Surrogate-model predictions

| Compound | Space group | Case | Method | Remark | Result |
|---|---|---|---|---|---|
| m-HfO₂ | - | O vacancy complexed with an interstitial Be atom (V_O–Beᵢ) | surrogate HSE06 | - | binding energy (energy released on pairing) for V_O× + Beᵢ•• ⇌ (V_O–Beᵢ)•• 1.4 eV |
| CuAu-I ordered In₀.₅Ga₀.₅As | P4̄m2 | interstitial F atom complexed with an interstitial Ni atom (Fᵢ–Niᵢ), an ordered alloy | surrogate HSE06 | - | binding energy (energy released on pairing) for Fᵢ′ + Niᵢ• ⇌ (Fᵢ–Niᵢ)× 0.57 eV |
| zinc-blende InP | F-43m | Mg on In's site next to interstitial Cr | ML-HSE06 | - | binding energy (energy released on pairing) for neutral pair from neutral constituents 1.65 eV |
| rock-salt MgO | - | B incorporated on the Mg sublattice complexed with Sr incorporated on the Mg sublattice (B_Mg–Sr_Mg) | ML-HSE06 | shallow levels aren't counted | transition level ε(0/1+) measured from the VBM 5.78 eV |
| monoclinic ZrO2 | P21/c | S on O's site next to Y on Zr's site | surrogate HSE06 | shallow levels aren't counted | transition level ε(3+/5+) measured from the VBM 1.18 eV |
| 3C-SiC | F4̄3m | Cl incorporated on the C sublattice complexed with an interstitial Cl atom (Cl_C–Clᵢ) | ML-HSE06 | - | binding energy (energy released on pairing) for Cl_C••• + Clᵢ• ⇌ (Cl_C–Clᵢ)•••• -1.25 eV |
| cuprite Cu₂O | - | F incorporated on the O sublattice complexed with a Cu vacancy (F_O–V_Cu) | surrogate HSE06 | - | binding energy (energy released on pairing) for neutral pair from neutral constituents 2 eV |
| BAs | F4̄3m | diffusion of B-site K via B vacancies, zinc-blende, q = -3 | ML-predicted r2SCAN | - | migration barrier 3.75 eV |
| wurtzite AlN | P6₃mc | S incorporated on the N sublattice complexed with Y incorporated on the Al sublattice (S_N–Y_Al) | ML-HSE06 | - | binding energy (energy released on pairing) for Fermi energy at the valence band edge -0.2 eV |
| tetragonal SrTiO₃ | - | Sr vacancy complexed with an interstitial Cu atom (V_Sr–Cuᵢ) | ML-estimated HSE06 | - | binding energy (energy released on pairing) for Fermi energy at the conduction band edge 0.88 eV |
| diamond-cubic Ge | Fd3̄m | substitutional Ti dopant complexed with an interstitial C atom (Ti_Ge–Cᵢ) | ML-predicted HSE06 | - | binding energy (energy released on pairing) for Ti_Ge× + Cᵢ′ ⇌ (Ti_Ge–Cᵢ)′ 0.62 eV |
| Y2O3 | Ia-3 | Sr migration by the interstitial mechanism, bixbyite, charge +2 | ML-r2SCAN | - | migration barrier 1.75 eV |